monoclinic Gd2C4O11 (space group C2/c), (1 1 -1) surface plane, from the bulk band edges by ML-HSE06 → ionization energy 8.66 eV